KMgScCl6 (No. 163) was studied in ML-r2SCAN+rVV10 shifted to the HSE06 gap, where its refractive index along the c axis at 589 nm equals 1.68.
Within ML-r2SCAN shifted to the HSE06 gap, BiCu2O2(PO4) (No. 62) is found to have a refractive index along the c axis at 589 nm of 2.06.
SrNi2Te3 (No. 92) was studied in ML-r2SCAN shifted to the HSE06 gap, where its refractive index along the c axis at 589 nm equals 3.88.
NaLi3MoO5 (No. 2) was studied in ML-r2SCAN+U shifted to the HSE06 gap, where its refractive index along the c axis at 589 nm equals 2.01.
LiCu2O2 (Pnma) was studied in ML-r2SCAN shifted to the HSE06 gap, where its refractive index along the c axis at 589 nm equals 2.40.
Within ML-r2SCAN shifted to the HSE06 gap, CaTi2PdO6 (No. 38) is found to have a refractive index along the c axis at 589 nm of 2.37.
Within ML-r2SCAN+rVV10 shifted to the HSE06 gap, Zn2SnCl6 (P-31m) is found to have a refractive index along the c axis at 589 nm of 2.06.
Within ML-r2SCAN+rVV10 shifted to the HSE06 gap, Ag2HgTeI2 (No. 36) is found to have a refractive index along the c axis at 589 nm of 2.76.
Ta2O5 (No. 55) was studied in ML-r2SCAN shifted to the HSE06 gap, where its refractive index along the c axis at 589 nm equals 2.13.
Within ML-r2SCAN+U shifted to the HSE06 gap, SrMn(SeO4)2 (R-3) is found to have a refractive index along the c axis at 589 nm of 1.83.
SbGa2Se4 (No. 126) was studied in ML-r2SCAN+rVV10 shifted to the HSE06 gap, where its refractive index along the c axis at 589 nm equals 3.17.
Within ML-r2SCAN+rVV10 shifted to the HSE06 gap, Cu4SnHg2GeS8 (No. 63) is found to have a refractive index along the c axis at 589 nm of 3.20.
Within ML-r2SCAN+U shifted to the HSE06 gap, Sr2YNi2MnO7 (Ima2) is found to have a refractive index along the c axis at 589 nm of 2.33.
Ba2Ca2MgZnAs4 (No. 2) was studied in ML-r2SCAN+rVV10 shifted to the HSE06 gap, where its refractive index along the c axis at 589 nm equals 3.58.
Ba2SrMgSb2O (No. 71) was studied in ML-r2SCAN+rVV10 shifted to the HSE06 gap, where its refractive index along the c axis at 589 nm equals 3.19.
Within ML-r2SCAN+rVV10 shifted to the HSE06 gap, HgPb2Cl5 (P21/c) is found to have a refractive index along the c axis at 589 nm of 2.27.
Cs2AgIBr8 (No. 71) was studied in ML-r2SCAN shifted to the HSE06 gap, where its refractive index along the c axis at 589 nm equals 2.71.
Eu(PH3)(BH4)2 (No. 62) was studied in ML-r2SCAN shifted to the HSE06 gap, where its refractive index along the c axis at 589 nm equals 1.70.
C2HN3PbO (Pbca) was studied in ML-r2SCAN+rVV10 shifted to the HSE06 gap, where its refractive index along the c axis at 589 nm equals 2.09.
SrTi4N6 (No. 63) was studied in ML-r2SCAN shifted to the HSE06 gap, where its refractive index along the c axis at 589 nm equals 3.76.
Within ML-r2SCAN+rVV10 shifted to the HSE06 gap, Rb4Lu3CeS8 (No. 166) is found to have a refractive index along the c axis at 589 nm of 2.03.
CH2FI (No. 33) was studied in ML-r2SCAN+rVV10 shifted to the HSE06 gap, where its refractive index along the c axis at 589 nm equals 1.79.
Mg4BAsSe4 (No. 8) was studied in ML-r2SCAN shifted to the HSE06 gap, where its refractive index along the c axis at 589 nm equals 2.46.
Within ML-r2SCAN shifted to the HSE06 gap, Rb2La7GdO14 (No. 4) is found to have a refractive index along the c axis at 589 nm of 1.94.